Rough figures, taken from calculations and perturbed at random.

The ΔE (substituting for N in GaN atomic layer 2, relative to the main interface site) for the AlN/GaN(0001) heterostructure with an interfacial N atom replaced by Sb (2.85×10¹⁴ per cm²), according to approximate r2SCAN, is about 0.02 eV.
The relative energy of an interstitial in the bulk of Si₀.₅Ge₀.₅ (main interface site as zero) that approximate HSE06 assigns to O as an interstitial at the interface of Si0.5Ge0.5 on Si(111) (1.95×10¹⁴ per cm²) (remark: the alloy is an ordered stand-in) is -0.02 eV.
Property: E_rel (Ga site, Al₀.₂₅Ga₀.₇₅As interior, main interface site = 0); system: Zn replacing Al or Ga at the interface of Al₀.₂₅Ga₀.₇₅As grown on GaAs(001) (1.56×10¹⁴ per cm²); approximate r2SCAN value: 0.07 eV.
Modelling the InAs/GaSb(001) heterostructure with an interfacial Ga atom replaced by Sc (1.33×10¹⁴ per cm²) with approximate r2SCAN, one finds that the energy change on moving the impurity from the main interface site to the gallium site in the eighth atomic layer of GaSb is about 0.09 eV.
Approximate r2SCAN predicts the ΔE vs. main interface site (Si site, atomic layer 5 of Si) for In_Ge or In_Si at the Si₀.₅Ge₀.₅/Si(110) interface (1.19×10¹⁴ per cm²) (remark: the alloy is an ordered stand-in) to be about 0.2 eV.
If you need the E_rel (Ga site, GaAs interior, main interface site = 0) for Sc replacing Al or Ga at the interface of AlAs grown on GaAs(001) (1.56×10¹⁴ per cm²), approximate HSE06 gives about 0.14 eV.
Approximate r2SCAN | substitutional Bi on Ge or Si sites at the Ge/Si(110) interface (1.59×10¹⁴ per cm²) | relative energy E_rel on an interior Si lattice site (main interface site taken as zero) | about 0.1 eV
